{"formula": "monolayer PtS2 on NbN(100)", "xc": "ML-r²SCAN+rVV10", "work of adhesion W_adh for rigid separation [J m⁻²]": 1.98}
{"formula": "Cs3BiSb2O6", "sg": "P-3m1", "xc": "ML-r2SCAN", "compression modulus [GPa]": 41.1}
{"formula": "HoTe(100) (Fm3̄m)/YOF(0001) (R3̄m) junction, lattice match 3", "xc": "ML-r²SCAN+rVV10", "remark": "this method failed a lab check", "work of separation (WoS) [J m⁻²]": 0.39}
{"formula": "Sr₅Li₂₁La₇P₁₈", "sg": "P3̄m1", "xc": "ML-HSE06+D3", "estimated band gap [eV]": 0.93}
{"formula": "a-Y₂O₃-Bi₂O₃-Lu₂O₃ (molar ratio 61:20:19)", "xc": "ML-r²SCAN with HSE06's shift", "remark": "a learned potential made the glass; this method failed a lab check", "estimated Tauc optical gap [eV]": 3.73}
{"formula": "Cs₄BaP", "sg": "P4/nmm", "xc": "ML-r2SCAN", "rigidity modulus [GPa]": 3.60}
{"formula": "amorphous Ta57Al26Zr17 oxynitride with 22% N", "xc": "ML-r2SCAN", "remark": "a learned potential made the glass", "εs": 19.4}
{"formula": "Y₃AlO₆", "sg": "R3", "case": "Brᵢ defect", "xc": "an ML model of the study of a defect (r²SCAN, against HSE06's band edges)", "remark": "further charges may be stable", "defect formation energy E_f (EF at midgap, most favorable chemical potentials) [eV]": 5.30}